Q: What does ML-r2SCAN give for AlPtSr [P6₃/mmc]?
A: The ε″ (interband, 0.75 eV) is 17.8.

Task: estimate the ML-r2SCAN result for PdIr₃AgScY₄ [Aea2].
Answer: ε″ (interband, 0.75 eV) 47.9